Estimated by a model fitted to DFT

ML-estimated r2SCAN+rVV10 gives a film of bcc W (100) on CrB-type NiB (010) a work of separation of 4.21 J/m². ML-estimated r2SCAN+rVV10 predicts that P63/mmc ScTe(10-10) on P6/mmm MgB2(10-11) has a work of separation of 1.02 J/m². ML-estimated r2SCAN+rVV10 gives Cmc21 SrBi2Ta2O9(100) on F-43m GaAs(100) a work of separation of 1.69 J/m². ML-estimated r2SCAN+rVV10 predicts that a film of L12 NbIr3 (110) on orthorhombic BaTiO3 (010) (remark: this method failed a lab check: work of separation) has a work of separation of 2.42 J/m². ML-estimated r2SCAN+rVV10 predicts that a film of enargite-type Cu3PSe4 (010) on scheelite CaWO4 (101) has a work of separation of 0.45 J/m². ML-estimated r2SCAN+rVV10 gives a film of orthorhombic Pd2B (010) on wurtz-stannite Cu2ZnSiS4 (110) (remark: this method failed a lab check: work of separation) a work of separation of 1.03 J/m². ML-estimated r2SCAN+rVV10 predicts that the Ni (001)/W-terminated tungsten carbide-structured WC (0001) interface (remark: this method has passed no lab check, and failed one on pairs that react) has a work of separation of 5.71 J/m². ML-estimated r2SCAN+rVV10 gives a film of tetragonal Dy2O2Te (102) on cubic ZnS (100) a work of separation of 0.91 J/m². ML-estimated r2SCAN+rVV10 predicts that a film of cubic LaRu2 (110) on orthorhombic RuSb2 (110) (remark: this method failed a lab check: work of separation) has a work of separation of 2.54 J/m². ML-estimated r2SCAN+rVV10 predicts that a film of orthorhombic TiSi (001) on hcp Lu (10-11) has a work of separation of 3.19 J/m². ML-estimated r2SCAN+rVV10 predicts that P6/mmm SrPd5(10-10) on I-42d MgSiAs2(110) (remark: this method failed a lab check: work of separation) has a work of separation of 2.88 J/m². ML-estimated r2SCAN+rVV10 predicts that P21/m MoTe2(001) on C2/c GdNbO4(010) (remark: this method failed a lab check: work of separation) has a work of separation of 0.25 J/m². ML-estimated r2SCAN+rVV10 predicts that a film of hexagonal Zn (0001) on tetragonal Zr5Te4 (100) has a work of separation of 0.64 J/m². ML-estimated r2SCAN+rVV10 predicts that a film of CaCu5-type ThIr5 (0001) on cubic SrN2O6 (111) (remark: this method failed a lab check: work of separation) has a work of separation of 0.86 J/m². ML-estimated r2SCAN+rVV10 predicts that a film of orthorhombic Cu2SnTe3 (101) on hexagonal CdS (11-20) (remark: this method failed a lab check: work of separation) has a work of separation of 0.46 J/m². ML-estimated r2SCAN+rVV10 gives the W (110)/Mo-terminated A15-structured Mo3Si (001) interface (remark: this method has passed no lab check, and failed one on pairs that react) a work of separation of 4.49 J/m².